# ML estimates (not calculations)

ML-DFT (r2SCAN) run on MgNi2GeP [I4mm] finished: Young modulus = 111 GPa
ML-r2SCAN+U run on Na3UF8 [I4/mmm] finished: Young modulus = 57 GPa
ML-DFT (r2SCAN) run on Sr2Rh2Sn [P4/mbm, no. 127] finished: Young modulus = 72 GPa
ML-DFT (r2SCAN) run on Mn4Ni8Zn3Ga [Pm-3m, no. 221] finished: Young modulus = 174 GPa
ML-DFT (r2SCAN) run on ScHf4Zn6 [P-6m2, no. 187] finished: Young modulus = 123 GPa
ML-r2SCAN+U run on ScInMoO6 [P21] finished: Young modulus = 188 GPa
ML-DFT (r2SCAN) run on LiBaZnO(BO3) [P31c, no. 159] finished: Young modulus = 80 GPa
ML-r2SCAN+rVV10 run on K2Pt2Sn [C2/c, no. 15] finished: Young modulus = 57 GPa